Machine-learning estimates, not calculations

When cubic Rh(100) with a hexagonal Nb₂AlC(0001) overlayer is calculated with surrogate r2SCAN+rVV10, the work of separation W_sep is 6.5 J/m2.
When tetragonal TlInSe₂(100) with a hexagonal Ti₂InN(0001) overlayer is calculated with surrogate r2SCAN+rVV10 (remark: this method failed a lab check: work of separation), the work of separation W_sep is 2.3 J/m2.
When Fm-3m DyH2(111) on P63/mmc Pm(0001) is calculated with surrogate r2SCAN+rVV10, the work of separation W_sep is 1.9 J/m2.
We ran surrogate r2SCAN+rVV10 on hexagonal Ti₃Al(0001) with a cubic ZrIr₃(110) overlayer and found that its work of separation W_sep is 5.7 J/m2.
When cubic NdSe(100) with a tetragonal PdHg(101) overlayer is calculated with surrogate r2SCAN+rVV10, the work of separation W_sep is 1.6 J/m2.
When orthorhombic LaAsTe(101) with a cubic Ir(100) overlayer is calculated with surrogate r2SCAN+rVV10 (remark: this method failed a lab check: work of separation), the work of separation W_sep is 2 J/m2.
We ran surrogate r2SCAN+rVV10 on rhombohedral Sr₂NBr(101̄4) with a cubic BaSnO₃(110) overlayer and found that its work of separation W_sep is 0.9 J/m2.
We ran surrogate r2SCAN+rVV10 on cubic Li₂S(110) with an orthorhombic CuTe(001) overlayer (remark: this method failed a lab check: work of separation) and found that its work of separation W_sep is 0.3 J/m2.